ML-HSE06 predicts that rhombohedral CsCo2SbBr8 in R-3 has an estimated energy band gap of 3.14 eV.
ML-r2SCAN with HSE06's shift predicts that amorphous antimony-selenium-sulfur (37 at.% Sb, 52 at.% Se and 11 at.% S) (remark: a learned potential made the glass; this method failed a lab check) has an estimated optical band gap (Tauc) of 1.39 eV.
ML-r2SCAN+rVV10 gives orthorhombic CsS(101) deposited on cubic Fe(110) (remark: this method failed a lab check) a W_sep of 1.41 J/m2.
ML-HSE06 gives amorphous Si25.1Ta7.8Al4.1O37.8N25.2 (remark: a learned potential made the glass) an estimated Eg (with band tails) of 3.38 eV.
ML-r2SCAN predicts that monoclinic YSc3S6 in P2_1/m has a G-modulus of 42.7 GPa.
ML-r2SCAN predicts that the (105) surface of CuRh2Pt2 in I4/mmm has a surface energy of 1.94 J/m2.
ML-r2SCAN predicts that amorphous cobalt-titanium-phosphorus (55 at.% Co, 29 at.% Ti and 16 at.% P) (remark: a learned potential made the glass) has a mass density ρm of 6.96 g/cm^3.
ML-HSE06+SOC predicts that the junction between Mg0.0625Cd0.0625Hg0.875O and Mg0.3125Zn0.6875O, strained to ZnO (0001) (remark: this method failed a lab check) has a valence band step from the second layer to the first layer of 0.63 eV.